Approximate values from a learned model (not calculations)

1L tin monosulfide in contact with purple plague (111); ML-r2SCAN+rVV10; ideal work of separation (unrelaxed): 1.2 J m-2